| compound | space group | method | result |
|---|---|---|---|
| NH | C2/m | ML-r²SCAN+rVV10 | magnetic moment 0.000 μB/atom |
| Ca2La6Si4Ni3Ir4Pt | I4/m | ML-r2SCAN | absorption of a small sphere in water (700 to 1350 nm) 5.53 μm²/μm³ |
| La3Cu2As9 | Amm2 | ML-r2SCAN | cohesive energy with spin-orbit coupling 4.08 eV/atom |
| Cd6Bi5Au | #65 | ML-r2SCAN | elastic constant (C44) 8.8 GPa |
| CaMoSnO6 | #163 | ML-r2SCAN | distance to the next conduction band of its spin 0.03 eV |
| Mg6Sc4Ga9Mo3 | P4/mmm | ML-r2SCAN | Debye temperature 397 K |
| Cu2SiPd2 | Imma | ML-r2SCAN | highest plasma frequency 6.09 eV |
| Sr6AlIr2O12 | #12 | ML-r2SCAN | hydrostatic bulk modulus 140 GPa |